In place of calculations or measurements, all entries below give a machine-learned model's estimate of what the named method would yield. Some random noise has been added.

Estimated capture energy (drop in energy on adding one neutral interstitial to the neutral cluster) for a cluster of four As substituted next to a vacancy in diamond cubic Si (Fd-3m) after capturing the Ni_i defect (estimated HSE06): 2.1 eV.
Method: estimated HSE06; property: trap binding energy (last interstitial only, all species neutral, positive if trapped); structure: diamond-cubic Ge (Fd-3m) containing Ru at an interstitial site attached to the N3V cluster; value: about 1.5 eV.
System: strontium on a lattice site complexed with an interstitial molybdenum atom in diamond cubic Si (Fd-3m, no. 227); functional: estimated HSE06; binding energy (positive if they attract) (between neutral defects): 2.89 eV.
The E$_{bind}$ (neutral pair from neutral constituents, positive if bound) for a defect pair of a substitutional vanadium atom and the vacancy in diamond-cubic germanium, according to estimated HSE06, is 1.9 eV.
Note on interstitial Zn trapped by the vacancy-dopant cluster Ge4V in silicon-I: trap binding energy (last interstitial only, all species neutral, positive if trapped) with estimated HSE06 is 4.9 eV.
The incremental interstitial binding energy obtained with estimated HSE06 for a complex of one vacancy and three N on adjoining lattice sites in diamond-cubic germanium (Fd-3m) after capturing an extra Mo atom between lattice sites (remark: all defects neutral) is 3.27 eV.
Result for Sc on Ge's site next to interstitial vanadium in zinc-blende SiGe (F-43m, an ordered alloy), estimated HSE06 level, binding energy (positive = bound) for neutral defects: 2.2 eV.
For reference, the estimated HSE06 complex binding energy (energy cost of separating the pair) for neutral defects for a Fe-for-Ge substitution paired with an Y-for-Si substitution (Fe_Ge–Y_Si) in zinc-blende SiGe (F-43m, atomically ordered alloy) is about 1.2 eV.
The estimated HSE06 functional places the binding energy (positive if they attract) (between neutral defects) for Co replacing Ge adjacent to Sb replacing Si in zinc blende SiGe (#216, long-range-ordered alloy) at 1.45 eV.
